Approximate values from a learned model for real and hypothetical materials

compound, symmetry, case, method, result
Ta2ReB2, "P4/mbm, #127", (201) slab, an ML model of the study of adsorption in HSE06+D4 (starting from r²SCAN's structures), N adsorption energy (HSE06+D4) -1.97 eV
η-W3Ni3C, -, (100) slab, an ML model of the study of adsorption in HSE06+D4 (starting from r²SCAN's structures), H adsorption energy (HSE06+D4) -1.12 eV
Ca2InSi2, P4/mbm, (001) surface, an ML model of the study of adsorption in HSE06 (starting from r²SCAN's structures), E_ads(H) from HSE06 -0.37 eV
UCoSn, P-62m, (11-21) surface, an ML model of the study of adsorption in HSE06 (starting from r²SCAN's structures), E_ads(S) from HSE06 -2.67 eV
RuIr5, "Cmmm, #65", (131) slab, an ML model of the study of adsorption in HSE06+D4 (starting from r²SCAN's structures), H adsorption energy (HSE06+D4) -0.76 eV
Ti3FeC, "Cmcm, #63", (010) slab, ML-RPBE, ΔE_H (RPBE) -0.83 eV
HgTa3C2, "P6_3/mmc, #194", (10-10) slab, an ML model of the study of adsorption in HSE06+D4 (starting from r²SCAN's structures), H adsorption energy (HSE06+D4) -1.01 eV
CaPd3Bi2, C2/m, (100) surface, ML-r2SCAN meta-GGA, O adsorption energy (r2SCAN) -0.12 eV
W4BTe8, Pbam, (110) surface, ML-r2SCAN meta-GGA, CH3 adsorption energy using the regularized-restored SCAN (r²SCAN) functional 0.83 eV
Hf2CuC3, Immm, (001) surface, ML-r2SCAN meta-GGA, O adsorption energy (r2SCAN) -0.31 eV
LaZr4TiAl2Si2, "Cm, #8", (001) slab, an ML model of the study of adsorption in HSE06 (starting from r²SCAN's structures), ΔE_ads(OH) at the HSE06 level -1.96 eV
Er2Ta4TiCr2N12, "Pmm2, #25", (010) slab, ML-RPBE, ΔE_N (RPBE) 0.68 eV
Mg12Cu4Mo7Ir14Pd, "P-6, #174", (11-21) slab, ML-RPBE, ΔE_O (RPBE) -1.21 eV
Ir2In3, "P-3m1, #164", (01-11) slab, ML-r2SCAN meta-GGA, S adsorption energy (r2SCAN) -1.26 eV
Rh8Te, I4/mmm, (112) surface, ML-r2SCAN meta-GGA, OOH adsorption energy using the regularized-restored SCAN (r²SCAN) functional 3.31 eV
Be7Sr, "I4/mmm, #139", (001) slab, ML-r2SCAN meta-GGA, N adsorption energy (r2SCAN) -1.60 eV